Surrogate-model predictions

At the estimated DFT-HSE06 level, the germanium–germanium complex (Ge_Si–Ge_C) in 4H-SiC shows a binding energy E_b for neutral pair from neutral constituents (> 0 is attractive) of -0.1 eV.
According to ML-DFT-HSE06, the magnesium–lanthanum complex (Mg_Al–La_Al) in cubic AlAs has a binding energy E_b for La_Al⁰ + Mg_Al⁻ + h⁺ → (La_Al–Mg_Al)⁰ (> 0 is attractive) of 0.1 eV.
At the ML-DFT-HSE06 level, the magnesium–fluorine complex (Mg_Ga–F_As) in zinc-blende GaAs shows a binding energy E_b for Fermi level at the valence band maximum (> 0 is attractive) of 1.55 eV.
At the estimated DFT-HSE06 level, the tantalum–arsenic complex (Ta_Al–As_O) in α-Al₂O₃ shows a binding energy E_b for As_O²⁺ + Ta_Al²⁺ → (As_O–Ta_Al)⁴⁺ (> 0 is attractive) of -0.87 eV.
According to ML-estimated DFT-HSE06, the tin–magnesium complex (Sn_Hf–Mg_Hf) in zircon-type HfSiO₄ has a binding energy E_b for Fermi level at the conduction band minimum (> 0 is attractive) of -1.03 eV.
At the surrogate DFT-HSE06 level, the manganese–germanium complex (Mn_Al–Ge_Al) in wurtzite AlN shows a binding energy E_b for Fermi level in the middle of the gap (> 0 is attractive) of 0.6 eV.
According to ML-DFT-HSE06, a pair made of interstitial vanadium and interstitial oxygen in monoclinic HfO₂ has a binding energy E_b for Oᵢ²⁻ + vanadiumᵢ⁺ → (Oᵢ–vanadiumᵢ)⁻ (> 0 is attractive) of 0.94 eV.
According to estimated DFT-HSE06, I on O's site next to In on Sn's site in rutile SnO2 [P42/mnm] has a binding energy E_b for I_O²⁺ + In_Sn⁰ → (I_O–In_Sn)²⁺ (> 0 is attractive) of 1.68 eV.
According to ML-estimated DFT-HSE06, Si on Y's site next to interstitial Be in cubic Y2O3 [Ia-3] has a binding energy E_b for neutral pair from neutral constituents (> 0 is attractive) of 1.98 eV.
According to surrogate DFT-HSE06, the vacancy–yttrium complex (V_La–Y_La) in rhombohedral perovskite LaAlO₃ has a binding energy E_b for Y_La⁰ + V_La³⁻ → (Y_La–V_La)³⁻ (> 0 is attractive) of -0.01 eV.
According to ML-predicted DFT-HSE06, As on In's site next to P on Zn's site in InGaZnO4 [P2/m] (an ordered alloy) has a binding energy E_b for As_In²⁺ + P_Zn³⁺ → (As_In–P_Zn)⁵⁺ (> 0 is attractive) of -1.29 eV.
According to ML-DFT-HSE06, Cl on Se's site next to interstitial Co in 2H-WSe2 [P63/mmc] has a binding energy E_b for Cl_Se⁺ + Coᵢ⁺ → (Cl_Se–Coᵢ)²⁺ (> 0 is attractive) of -0.37 eV.
At the ML-predicted DFT-HSE06 level, the sodium–yttrium complex (Naᵢ–Y_Sn) in α-SnO shows a binding energy E_b for Y_Sn⁺ + Naᵢ⁺ + e⁻ → (Y_Sn–Naᵢ)⁺ (> 0 is attractive) of -0.27 eV.
At the ML-DFT-HSE06 level, the zirconium–phosphorus complex (Zr_Sc–P_O) in cubic Sc₂O₃ [Ia3̄, No. 206] shows a binding energy E_b for Fermi level in the middle of the gap (> 0 is attractive) of 0.63 eV.
At the estimated DFT-HSE06 level, the manganese–oxygen complex (Mnᵢ–O_Ge) in diamond-cubic Ge shows a binding energy E_b for Fermi level at the conduction band minimum (> 0 is attractive) of 2.01 eV.
At the ML-DFT-HSE06 level, P on Be's site next to S on O's site in wurtzite BeO [P63mc] shows a binding energy E_b for P_Be³⁺ + S_O⁰ → (P_Be–S_O)³⁺ (> 0 is attractive) of 0.77 eV.
According to ML-DFT-HSE06, the vacancy–gallium complex (V_N–Ga_Si) in sinoite (Si₂N₂O) has a binding energy E_b for Ga_Si⁻ + V_N⁻ → (Ga_Si–V_N)²⁻ (> 0 is attractive) of -0.2 eV.
According to surrogate DFT-HSE06, Mg on Zn's site next to interstitial Ni in wurtzite ZnO [P63mc] has a binding energy E_b for Fermi level in the middle of the gap (> 0 is attractive) of 0.02 eV.
According to ML-DFT-HSE06, the tungsten–germanium complex (W_Ga–Ge_Ga) in wurtzite GaN has a binding energy E_b for Ge_Ga⁺ + W_Ga²⁺ → (Ge_Ga–W_Ga)³⁺ (> 0 is attractive) of -0.89 eV.
At the estimated DFT-HSE06 level, the lanthanum–iron complex (La_Hf–Fe_Zr) in HfZrO₄ [Pc, No. 7] (atomically ordered alloy) shows a binding energy E_b for Fe_Zr⁺ + La_Hf⁻ → (Fe_Zr–La_Hf)⁰ (> 0 is attractive) of 0.55 eV.
At the ML-estimated DFT-HSE06 level, the vacancy–selenium complex (V_Ga–Se_Sb) in zinc-blende GaSb [F4̄3m, No. 216] shows a binding energy E_b for Se_Sb⁺ + V_Ga⁻ → (Se_Sb–V_Ga)⁰ (> 0 is attractive) of 0.74 eV.
According to surrogate DFT-HSE06, the lithium–indium complex (Liᵢ–In_B) in BN [F4̄3m, No. 216] has a binding energy E_b for In_B⁰ + Liᵢ⁻ → (In_B–Liᵢ)⁻ (> 0 is attractive) of 1.58 eV.
According to ML-predicted DFT-HSE06, the tin–oxygen complex (Sn_Ge–O_Si) in zinc-blende SiGe (atomically ordered alloy) has a binding energy E_b for O_Si⁺ + Sn_Ge⁰ → (O_Si–Sn_Ge)⁺ (> 0 is attractive) of 0.58 eV.
At the estimated DFT-HSE06 level, the phosphorus–chlorine complex (P_In–Cl_P) in zinc-blende InP shows a binding energy E_b for neutral pair from neutral constituents (> 0 is attractive) of 1.53 eV.